Machine-learning estimates, not calculations

compound	symmetry	case	method	remark	result
sphalerite-type cadmium telluride	-	iodine replacing tellurium adjacent to titanium replacing cadmium (I$_\text{Te}$–Ti$_\text{Cd}$)	ML-HSE06 hybrid DFT	-	E$_{bind}$ (isolated defects minus complex) for neutral defects 0.33 eV
monoclinic hafnia	P2$_{1}$/c	lutetium replacing hafnium adjacent to an oxygen self-interstitial (Lu$_\text{Hf}$–O$_\text{i}$)	estimated HSE06 hybrid DFT	shallow levels aren't counted	(0/1+) thermodynamic transition level above the valence band edge 1.19 eV
alpha-quartz silica	-	phosphorus replacing silicon adjacent to a copper interstitial (P$_\text{Si}$–Cu$_\text{i}$)	ML-estimated HSE06 hybrid DFT	-	E$_{bind}$ (isolated defects minus complex) for E$_{F}$ at midgap -1.2 eV
4H-silicon carbide	-	chlorine replacing silicon adjacent to a cobalt interstitial (Cl$_\text{Si}$–Co$_\text{i}$)	ML-estimated HSE06 hybrid DFT	shallow levels aren't counted	(3+/4+) thermodynamic transition level above the valence band edge 0.09 eV